Crystal; Space group; System; Functional; Remark; Defect formation energy for a midgap Fermi level, minimized over the allowed atomic chemical potentials [eV]
bismuth molybdenum oxide Bi6MoO12; No. 148; point defect Ni_i; an ML model of the study of a defect (r²SCAN, against HSE06's band edges, with one trapped carrier's self-interaction removed); further charges may be stable; 0.16